Compound	Symmetry	Functional	Result
Ga2Ni3GeSe6	R3m, No. 160	ML-DFT (r2SCAN)	zero point energy 30 meV/atom
Zr4B12MoW	P321, No. 150	ML-DFT (r2SCAN)	elastic constant (C44) 226 GPa